Estimates for ideal, clean interfaces

crystal & theory & remark & work of separation W_sep [J/m2] \\
\hline
film of rhombohedral Ni₃Se₂ (101̄1) on rock-salt NbN (100) & ML-r2SCAN+rVV10 & - & 1.26 \\
Ir (001)/V-terminated V₂AlC (0001) (211 MAX type) & ML-r2SCAN+rVV10 & this method has passed no lab check, and failed one on pairs that react & 6.6 \\
Au (001)/TiN (110) (rock salt type) & ML-r2SCAN+rVV10 & this method has passed no lab check, and failed one on pairs that react & 2.32 \\
film of body-centered cubic W (110) on PuBr3-type DyCl₃ (010) & ML-r2SCAN+rVV10 & this method failed a lab check: work of separation & 0.73 \\
film of hexagonal Mg (101̄0) on rhombohedral Bi₂Se₃ (0001) & ML-r2SCAN+rVV10 & this method failed a lab check: work of separation & 1.1 \\
film of tetragonal TaMoN (001) on cubic LaTe (100) & ML-r2SCAN+rVV10 & - & 1.08 \\
Fd-3m TiW(100) [bcc (100)] on Fm-3m CaTe(100) & ML-r2SCAN+rVV10 & this method failed a lab check: work of separation & 1.36 \\
film of kesterite-type Cu₂ZnGeTe₄ (001) on cubic ZrOS (100) & ML-r2SCAN+rVV10 & - & 1.38 \\
film of orthorhombic CaAg (010) on B2 LiTl (100) & ML-r2SCAN+rVV10 & - & 1.2 \\
Re (0001)/KBr (110) (rock salt type) & ML-r2SCAN+rVV10 & this method failed a lab check: a work of adhesion's change between two substrates & 0.48 \\
Ca (111)/ZrO₂ (111) (baddeleyite structure) & ML-r2SCAN+rVV10 & this method failed a lab check: a work of adhesion's change between two substrates & 1.44 \\
film of tetragonal WSi₂ (101) on hexagonal Cr₂AlC (101̄0) & ML-r2SCAN+rVV10 & - & 2.18 \\
film of α-Ge₃N₄ (101̄0) on tetragonal AlInP₂ (112) [zincblende (110)] & ML-r2SCAN+rVV10 & - & 2.13 \\
Y (0001)/WO₃ (001) (monoclinic tungsten trioxide type) & ML-r2SCAN+rVV10 & this method failed a lab check: a work of adhesion's change between two substrates & 3.85 \\
F-43m BeTe(110) on Pnma CaZrO3(010) & ML-r2SCAN+rVV10 & - & 1.18 \\
film of B1 NdTe (100) on orthorhombic Pd₃Te₂ (010) & ML-r2SCAN+rVV10 & - & 1.57 \\